Surrogate-model predictions

Task: estimate the surrogate HSE06 result for the nearest-neighbour configuration of an empty Ge lattice site and substitutional Y on the Si site in zinc-blende SiGe (F-43m) (an ordered alloy).
Answer: reaction energy gain for Y_Si(0) + v_Ge(0) → Y_Si–v_Ge(0) 2.3 eV